Machine-learning estimates for possibly hypothetical materials.

When amorphous Al2O3 covered by crystalline Ti3Nb, with 7 interfacial O atoms per nm² is calculated with ML-DFT-r2SCAN (remark: a learned potential made the glass), the unrelaxed work of separation is 2.31 J/m².

We ran ML-DFT-r2SCAN on Al2 Cu1 Pd1 in Fm-3m and found that its bulk modulus is 155 GPa.

We ran ML-DFT-r2SCAN on a (001) slab of Ge7 Rh8 Si1 Sr3 in Amm2 and found that its surface energy is 0.83 J/m2.

When the SiGe(110)/La5Si3 interface is calculated with ML-DFT-r2SCAN, the interface energy is -0.19 J/m².

When Lu2Sn2O7(110) [Fd-3m] on Sr4As2O(101) [I4/mmm], lattice match 3 is calculated with ML-r2SCAN+rVV10 (remark: this method failed a lab check), the work of separation is 1.46 J/m².

We ran ML-r2SCAN with hybrid band edges on the amorphous Ga0.5Si0.5O1.27N0.32/GaN interface (remark: a learned potential made the glass; this method failed a lab check) and found that its electron barrier is 1.82 eV.

We ran ML-DFT-r2SCAN on amorphous Te74Zn16Sc10 oxide (remark: a learned potential made the glass) and found that its static dielectric constant is 19.0.

When LiNbO3(11-20) [R3c] on LaOS(111) [Cmce] is calculated with ML-r2SCAN+rVV10 with HSE06 band edges, the valence offset (film less substrate) is -3.60 eV.

When monolayer h-BN on ZrN(100) is calculated with ML-r2SCAN+rVV10 with HSE06 band edges (remark: this method failed a lab check), the electron barrier is 0.72 eV.

When the (100) surface of AgAlSnTe4 in I-4 is calculated with ML-r2SCAN+rVV10, the ionization energy is 5.26 eV.

When the ZrNi3(10-10) [P63/mmc]/Mg2Ge(111) [Fm-3m] interface is calculated with ML-r2SCAN+rVV10 with HSE06 band edges (remark: this method failed a lab check), the electron barrier is 0.14 eV.

We ran ML-DFT-r2SCAN on the (10-10) surface of Ti4AuC2P in P-6m2 and found that its work function is 4.26 eV.

We ran ML-r2SCAN with HSE06 band edges on a native titanium interstitial in Ca2 Ga1 N10 P3 Ti2 in P4/nmm (remark: further charges may be stable) and found that its transition level above valence band (+1/0) is 2.36 eV.

When Cu2 Ga1 La6 in Immm is calculated with ML-DFT-r2SCAN, the estimated band gap is 0.00 eV.

We ran ML-r2SCAN+U on Mg2Ta2O7 in C2/m and found that its bulk modulus is 105 GPa.

We ran ML-r2SCAN+rVV10 with HSE06 band edges on P6422 TaSi2(10-10) on Fm-3m Cs2ZrCl6(111) (remark: this method failed a lab check) and found that its electron barrier is 0.59 eV.

When amorphous Si0.6Sc0.27Al0.13OxNy (N/(N+O) = 0.17) is calculated with ML-DFT-r2SCAN (remark: a learned potential made the glass), the formation energy is -2.78 eV/atom.

When amorphous HfSiO4 covered by crystalline CdRh is calculated with ML-DFT-r2SCAN (remark: a learned potential made the glass; this method failed a lab check), the effective work function is 4.75 eV.

We ran ML-DFT-r2SCAN on Ba7Bi3O2 in I4/mmm and found that its estimated band gap is 0.00 eV.

When a dilute Mn solute in P in Cmce is calculated with ML-r2SCAN+rVV10, the heat of solution from its element is 0.64 eV.

We ran an ML model of an optimally tuned hybrid with spin-orbit coupling on Al7 Hg16 Li7 Se32 Si1 in Pc and found that its estimated band gap is 1.83 eV.

When HfN(100) [Fm-3m] on AlInN2(110) [Pmc21] [wurtzite (10-10)] is calculated with ML-r2SCAN+rVV10 (remark: this method failed a lab check), the work of separation is 2.55 J/m².

When Au6 La6 O17 in P312 is calculated with ML-DFT-r2SCAN (remark: without LO-TO splitting), the highest zone-center phonon frequency is 647 cm-1.

We ran ML-r2SCAN+rVV10 on Cl2 Hg1 in Ibam (temperature: 300) and found that its mean lattice thermal conductivity with one isotope of each element at 300 K by the Boltzmann equation in r2SCAN is 0.58 W/(m K).

When La3 O6 Tl1 in Cmc21 is calculated with ML-DFT-r2SCAN, the mean lattice thermal conductivity with one isotope of each element at 300 K by the Boltzmann equation in r2SCAN is 2.84 W/(m K).

When the (110) surface of VMoZr2 in Fm-3m is calculated with ML-DFT-PBEsol, the surface energy is 1.98 J/m2.

We ran ML-r2SCAN+rVV10 on Os(0001) on top of Y2Si2O7(110) (thortveitite structure) (remark: this method failed a lab check) and found that its work of separation is 1.19 J/m².

We ran ML-DFT-r2SCAN on amorphous HfSiO4 covered by CoGa (remark: a learned potential made the glass; this method failed a lab check) and found that its effective work function is 4.31 eV.

We ran ML-r2SCAN+rVV10 on Sc(0001) on top of Li2SiO3(100) (lithium metasilicate structure) (remark: this method failed a lab check) and found that its work of separation is 0.92 J/m².

We ran ML-DFT-HSE06 on Al vacancy in GaAl2P3 in Imm2 (remark: further charges may be stable) and found that its transition level above valence band (+1/0) is 0.99 eV.

We ran ML-r2SCAN+rVV10 with HSE06 band edges on the Pt2Si(100) [I4/mmm]/Pr2O2Se(0001) [P-3m1] interface (remark: this method failed a lab check; 4f levels left out) and found that its electron barrier is 1.61 eV.

We ran ML-r2SCAN+rVV10 on amorphous Al0.46Si0.22Hf0.18P0.14O1.84 (remark: a learned potential made the glass) and found that its density is 3.96 g/cm³.